1. LaAu3F12 (space group #167): ML-HSE06 predicted lowest direct bandgap 4.60 eV
2. Sr2NiB10 (space group #55): ML-r2SCAN lowest plasmon frequency 16.9 eV
3. BaMgZrS4 (space group I-4): ML-DD-r2SCANH with spin-orbit coupling DD-r²SCANH direct–fundamental gap difference Eg,dir − Eg 0.064 eV
4. Cu(100)/NbRu(101) interface: ML-r2SCAN+rVV10 shortest distance across the interface 2.46 Å
5. NiMo3 (space group #187): ML-r2SCAN worst-axis ρ0λ 10.5 ×10⁻¹⁶ Ω m²
6. BaMnY2Te5 (space group #63): ML-r2SCAN+U+rVV10 min(E_non-FM) − EFM -13 meV per magnetic atom
7. BAlS2(100) (space group #33): ML-r2SCAN scalar surface stress ½ Tr f (positive if tensile) 0.13 N/m
8. ThLa2 (space group #129): ML-r2SCAN+rVV10 width of the energy range where the principal components of Re ε differ in sign 0.000 eV
9. K2CaCeS4 (space group #10): ML-r2SCAN+rVV10 shifted to the HSE06 gap index of refraction at 589 nm 2.40
10. Cr2Fe4PtRh4 (space group #12): ML-r2SCAN R at the reflectance dip 60.5 %
11. Hf2Zn3Sc3 (space group #47): ML-r2SCAN ε2^inter(5 eV) 6.63
12. YMgRh4Sb2 (space group #166): ML-r2SCAN predicted Eg^SOC 0.00 eV